Calculated results with some random noise added

2H-molybdenum(IV) sulfide, Ti$_\text{Mo}$ | approximate hybrid DFT (HSE06) | transition level above valence band (-1/-2) 0.94 eV
magnesium monoxide, (Ga$_\text{Mg}$–F$_\text{O}$) defect complex | approximate hybrid DFT (HSE06) | binding energy (positive if they attract) (Fermi level at mid-gap) -0.67 eV
zinc-blende Si$_{0.5}$Ge$_{0.5}$, (P$_\text{Ge}$–C$_\text{Si}$) defect complex, compositionally ordered alloy | approximate hybrid DFT (HSE06) (remark: C_Si–P_Ge(0) can rearrange into a lower defect; C_Si(0) can rearrange into a lower defect) | binding energy (positive if they attract) (between neutral defects) -0.56 eV
ordered Hf$_{0.5}$Zr$_{0.5}$O$_2$ in Pc, (W$_\text{Hf}$–Mg$_\text{Hf}$) defect complex, compositionally ordered alloy | approximate hybrid DFT (HSE06) | binding energy (positive if they attract) (Mg_Hf(-2) + W_Hf(-1) → Mg_Hf–W_Hf(-3)) -0.31 eV
wurtzite AlN in P63mc, Zr on Al's site | approximate hybrid DFT (HSE06) | transition level above valence band (+1/0) 4.96 eV
beta-gallia, (Zr$_\text{Ga}$–F$_\text{O}$) defect complex | approximate hybrid DFT (HSE06) | binding energy (positive if they attract) (between neutral defects) -0.45 eV
monoclinic hafnium dioxide, (Ta$_\text{Hf}$–Lu$_\text{Hf}$) defect complex | approximate hybrid DFT (HSE06) | transition level above valence band (-1/-2) 5.58 eV
boron nitride in F$\bar{4}$3m, (V$_\text{B}$–Mg$_\text{B}$) defect complex | approximate hybrid DFT (HSE06) (remark: Mg_B–v_B(+1) can rearrange into a lower defect; the host may rearrange around Mg_B–v_B(+1); Mg_B–v_B(0) can rearrange into a lower defect; Mg_B–v_B can rearrange into a lower defect) | transition level below conduction band (+1/0) 5.41 eV
hexagonal lanthanum(III) oxide in P$\bar{3}$m1, (H$_\text{i}$–Hf$_\text{La}$) defect complex | approximate hybrid DFT (HSE06) (remark: a level of Hf_La–H_i(-1) may be missing; a level of Hf_La–H_i(-2) may be missing) | transition level above valence band (-1/-2) 5.19 eV
4H-SiC in P63mc, interstitial C next to interstitial H | approximate hybrid DFT (HSE06) | binding energy (positive if they attract) (C_i(0) + H_i(-1) → C_i–H_i(-1)) 2.18 eV
gallium mononitride, (In$_\text{Ga}$–Fe$_\text{Ga}$) defect complex | approximate hybrid DFT (HSE06) | binding energy (positive if they attract) (Fe_Ga(0) + In_Ga(0) → Fe_Ga–In_Ga(0)) 0.12 eV
bixbyite indium sesquioxide in Ia$\bar{3}$, (Zr$_\text{In}$–N$_\text{O}$) defect complex | approximate hybrid DFT (HSE06) | binding energy (positive if they attract) (between neutral defects) 0.93 eV
elemental silicon, (P$_\text{Si}$–P$_\text{Si}$) defect complex | approximate hybrid DFT (HSE06) | binding energy (positive if they attract) (Fermi level at mid-gap) -0.55 eV
α-quartz SiO2 in P3221, N on O's site next to interstitial Na | approximate hybrid DFT (HSE06) (remark: the host may rearrange around N_O–Na_i(-2); some electrons of N_O–Na_i(-2) may be the host's own) | transition level above valence band (0/-2) 7.19 eV
cubic scandium(III) oxide, (V$_\text{Sc}$–Si$_\text{Sc}$) defect complex | approximate hybrid DFT (HSE06) (remark: the host may rearrange around Si_Sc–v_Sc(+1)) | transition level below conduction band (+1/-2) 4.07 eV
zircon-type hafnium(IV) silicate, (Y$_\text{Hf}$–P$_\text{Si}$) defect complex | approximate hybrid DFT (HSE06) | transition level below conduction band (+1/0) 6.92 eV